Approximate values from a learned model for materials that may not exist:

ML-r2SCAN run on MgGeF6 in Fm-3m finished: mean electron effective mass = 0.6 m_e
ML-r2SCAN+U run on FrK3PuFe2Cl15 in I41/a finished: mean electron effective mass = 18 m_e
ML-r2SCAN+rVV10 run on Hg3As4O8 in P21/c finished: mean electron effective mass = 0.9 m_e
ML-r2SCAN+rVV10 run on P20H18F8I2N4O2 in P-1 finished: mean electron effective mass = 4 m_e
ML-r2SCAN+rVV10 run on Na2Li2TeSe in P4mm finished: mean electron effective mass = 0.26 m_e
ML-r2SCAN run on Sb2O3 in P4_2/nmc finished: mean electron effective mass = 0.7 m_e
ML-HSE06 with spin-orbit coupling where it matters, over all directions run on AlYN2 in Pmc2_1 finished: mean electron effective mass = 0.5 m_e
ML-r2SCAN+rVV10 run on BeMgRaTe3S3 in P2_1 finished: mean electron effective mass = 0.5 m_e
ML-r2SCAN+rVV10 run on C30H24CoBr4O8 in P-1 finished: mean electron effective mass = 11 m_e
ML-r2SCAN+U run on ScHfO4 in P2_1 finished: mean electron effective mass = 6 m_e
ML-r2SCAN run on RuZn6F12 in R-3 finished: mean electron effective mass = 0.5 m_e
ML-r2SCAN+rVV10 run on Sc2AgNaO4 in P2/m finished: mean electron effective mass = 0.9 m_e
ML-r2SCAN run on PtCa2O4 in Cmce finished: mean electron effective mass = 1.0 m_e
ML-r2SCAN+U run on TiBiO3 in Pnma finished: mean electron effective mass = 1.0 m_e
ML-r2SCAN+U run on SbCrPbO6 in C2/m finished: mean electron effective mass = 0.4 m_e
ML-r2SCAN+rVV10 run on C10H7Cl2NS in P-1 finished: mean electron effective mass = 5 m_e
ML-r2SCAN run on K8NaLiPu6O24 in P21/c finished: mean electron effective mass = 6 m_e
ML-r2SCAN run on Pb3TiS2O6 in Imma finished: mean electron effective mass = 0.9 m_e
ML-r2SCAN+U run on AgVCl3 in C2/m finished: mean electron effective mass = 0.7 m_e
ML-r2SCAN+U run on NiCo2Sn3(PO4)6 in P1 finished: mean electron effective mass = 1.7 m_e
ML-r2SCAN run on Mo2EuCsO8 in P-1 finished: mean electron effective mass = 42 m_e
ML-r2SCAN run on Ta2TiMg2N6 in C2/m finished: mean electron effective mass = 0.6 m_e
ML-r2SCAN run on TlAl6Na11F32 in I-42m finished: mean electron effective mass = 1.4 m_e
ML-HSE06 with spin-orbit coupling where it matters, over all directions run on MgSr3O4 in Cm finished: mean electron effective mass = 0.5 m_e
ML-r2SCAN run on K3AgPb3O8 in Cm finished: mean electron effective mass = 0.4 m_e
ML-r2SCAN run on CsF3 in Pbca finished: mean electron effective mass = 16 m_e
ML-r2SCAN run on Te3SiAs6O24 in R3 finished: mean electron effective mass = 1.0 m_e
ML-r2SCAN run on U3ThRb2O12 in R-3m finished: mean electron effective mass = 21 m_e
ML-HSE06 with spin-orbit coupling where it matters run on PtHgNa2O4 in I-4 finished: mean electron effective mass = 1.0 m_e
ML-r2SCAN+rVV10 run on ReSi16H14N2Cl5 in Pnma finished: mean electron effective mass = 2.5 m_e
ML-r2SCAN+rVV10 run on AuHS4 in P-1 finished: mean electron effective mass = 0.8 m_e
ML-r2SCAN+rVV10 run on Hg2GeTe4 in I-4 finished: mean electron effective mass = 0.11 m_e